Machine-learning estimates, not calculations

Calculations on P on the N site beside a Na_Ga substitution in wurtzite GaN with ML-predicted HSE06 yield an association energy for Na_Ga(+1) + P_N(+1) → Na_Ga–P_N(+2) of 2.74 eV.
Calculations on the Ge_Si-I_Si complex in silicon with surrogate HSE06 yield a neutral-state association energy of 0.11 eV.
With ML-estimated HSE06, we obtain for the C_Al substitutional defect as a nearest neighbour of Ca substituting for Al in θ-Al2O3 (space group C2/m) a binding energy evaluated at the conduction band's bottom of -0.24 eV.
With estimated HSE06, we obtain for an extra, interstitial carbon atom beside a titanium atom occupying a zirconium site in monoclinic ZrO2 a binding energy for E_F pinned at the conduction band's bottom of -0.02 eV.